ML estimates (not simulated directly).

## La<sub>5</sub>O<sub>9</sub>As (Cmc2<sub>1</sub>, no. 36)
ML-GW (G0W0@r2SCAN) results
estimated band gap: 5.10 eV

## SnGa<sub>3</sub>Ag<sub>2</sub> (Cmcm, no. 63)
ML-HSE06 hybrid DFT results
estimated band gap: 0.00 eV

## CaSiSe<sub>3</sub> (P2<sub>1</sub>/c, no. 14)
ML-HSE06 hybrid DFT results
estimated band gap: 3.09 eV

## GaBeBO<sub>4</sub> (I2<sub>1</sub>2<sub>1</sub>2<sub>1</sub>, no. 24)
ML-DD-RSH-CAM with spin-orbit coupling results
estimated band gap: 8.41 eV

## Sn<sub>3</sub>Ti<sub>5</sub>S (P6<sub>3</sub>/mcm, no. 193)
ML-HSE06 hybrid DFT results
estimated band gap: 0.00 eV

## Sb<sub>3</sub>PTe<sub>6</sub> (P2<sub>1</sub>/m, no. 11)
ML-HSE06 hybrid DFT results
estimated band gap: 0.11 eV

## Lu<sub>4</sub>Sr<sub>3</sub>C<sub>3</sub>O<sub>15</sub> (R32, no. 155)
ML-GW (G0W0@r2SCAN) results
estimated band gap: 7.17 eV

## Nb<sub>2</sub>Zr<sub>3</sub>Hf<sub>5</sub>C<sub>8</sub>N<sub>2</sub> (P6<sub>3</sub>/mmc, no. 194)
ML-HSE06 hybrid DFT results
estimated band gap: 0.00 eV

## Sn<sub>3</sub>Te<sub>3</sub>Se (P2<sub>1</sub>/m, no. 11)
ML-HSE06 hybrid DFT results
estimated band gap: 0.00 eV

## CdSrNa<sub>2</sub>Sb<sub>2</sub> (Pmc2<sub>1</sub>, no. 26)
ML-GW (G0W0@r2SCAN) results
estimated band gap: 1.01 eV

## Mg<sub>3</sub>SiHgTe<sub>6</sub> (Cm, no. 8)
ML-HSE06 hybrid DFT results
estimated band gap: 1.62 eV

## SiAsBi (Pnna, no. 52)
ML-HSE06+D3 results
estimated band gap: 0.93 eV

## TcCu<sub>2</sub>Cl<sub>6</sub> (P2<sub>1</sub>/c, no. 14)
ML-HSE06 hybrid DFT results
estimated band gap: 2.02 eV

## Ti<sub>3</sub>SiO<sub>6</sub> (C2, no. 5)
ML-HSE06 hybrid DFT results
estimated band gap: 1.37 eV

## NbNOF<sub>6</sub> (I2<sub>1</sub>3, no. 199)
ML-HSE06 hybrid DFT results
estimated band gap: 5.39 eV

## Bi<sub>2</sub>SrTe<sub>4</sub> (Cmcm, no. 63)
ML-HSE06 hybrid DFT results
estimated band gap: 0.94 eV